Approximate values from a learned model for real and hypothetical materials

Calculations on Y2HfZrN4 in P2/m with ML-r²SCAN yield a shear modulus of elasticity of 159 GPa.
Calculations on the antimony self-interstitial (Sb_i) in Ag2Sb2S5 in P-1 (at the chemical potential limit most favorable to the defect) with ML-r2SCAN with HSE06 band edges (remark: further charges may be stable) yield an energy of defect formation with the Fermi level at the gap centre of 1.42 eV.
Calculations on Hf2SrAs3(001) surface in P-4m2 with an ML model of the study of adsorption in HSE06 (starting from r2SCAN's structures) yield a hybrid-DFT (HSE06) adsorption energy for *H of 0.16 eV.
With ML-r2SCAN on a learned potential's paths, we obtain for silver interstitial migration in AgMg2AlTe4 in I-42m (ion charge: 1, path: the easiest) a diffusion barrier of 0.21 eV.